Estimates for ideal, clean interfaces

According to ML-r²SCAN+rVV10, Cd(0001) on Ca-ended CaSnO3(010) (orthorhombic perovskite structure) (remark: this method failed a lab check: a work of adhesion's change between two substrates) has a reversible work per unit area to separate the interface into two free surfaces of 0.72 J/m^2. According to ML-r²SCAN+rVV10, P4/nmm HfSiS(001) on Fd-3m LaNi2(100) has a work per unit area to separate the interface into two free surfaces of 1.89 J/m^2.